Surrogate-model predictions

With estimated HSE06 hybrid DFT, we obtain for an In_Cd-Zn_Cd pair in zincblende CdTe [F-43m] a binding energy for Fermi level in the middle of the gap (positive means attraction) of 0.06 eV.
With estimated HSE06 hybrid DFT, we obtain for a Hf_Ge-Li_Ge pair in alpha-quartz GeO2 a binding energy for Hf_Ge^{×} + Li_Ge^{×} ⇌ (Hf_Ge–Li_Ge)^{×} (positive means attraction) of 1.25 eV.
With surrogate HSE06 hybrid DFT, we obtain for a Cr_i-H_i pair in beta-Ga2O3 a binding energy for Cr_i^{•} + H_i^{•} ⇌ (Cr_i–H_i)^{••} (positive means attraction) of -0.23 eV.
With ML-predicted HSE06 hybrid DFT, we obtain for In on Al's site next to La on Al's site in alpha-Al2O3 [R-3c] a binding energy for Fermi level at the valence band maximum (positive means attraction) of 0 eV.